Properties predicted by machine learning for known or invented materials.

We ran ML-r2SCAN with spin–orbit coupling on orthorhombic SnOS (#62) and found that its valence spin splitting coefficient α is 0.0000 eV Å. We ran ML-r2SCAN with spin–orbit coupling on monoclinic C$_6$H$_4$CaN$_2$O$_5$ (#14) and found that its valence spin splitting coefficient α is 0.0000 eV Å. When FrKPdSe2 (Imm2) is calculated with ML-r2SCAN with spin–orbit coupling, the valence spin splitting coefficient α is 0.0978 eV Å. We ran ML-r2SCAN with spin–orbit coupling on monoclinic Ca$_6$TeS$_5$ (#12) and found that its valence spin splitting coefficient α is 0.0000 eV Å. We ran ML-r2SCAN with spin–orbit coupling on K2HgSiTe4 (I-42m) and found that its valence spin splitting coefficient α is 0.1097 eV Å. We ran ML-r2SCAN with spin–orbit coupling on monoclinic CsNaPbO$_3$ (#15) and found that its valence spin splitting coefficient α is 0.0000 eV Å. When TaNbO2F6 (I4/m) is calculated with ML-r2SCAN with spin–orbit coupling, the valence spin splitting coefficient α is 0.0000 eV Å. We ran ML-r2SCAN with spin–orbit coupling on C7H9RhSTe (C2/c) and found that its valence spin splitting coefficient α is 0.0000 eV Å. We ran ML-r2SCAN with spin–orbit coupling on rhombohedral Mg$_4$Zn$_7$O$_{11}$ (#166) and found that its valence spin splitting coefficient α is 0.0000 eV Å. We ran ML-r2SCAN with spin–orbit coupling on monoclinic CsIn$_5$Se$_8$ (#12) and found that its valence spin splitting coefficient α is 0.0000 eV Å. When tetragonal Rb$_4$Cd$_3$F$_{10}$ (#139) is calculated with ML-r2SCAN with spin–orbit coupling, the valence spin splitting coefficient α is 0.0000 eV Å. When Ba2Li8HfS2O14 (Cm) is calculated with ML-r2SCAN with spin–orbit coupling, the valence spin splitting coefficient α is 0.0791 eV Å.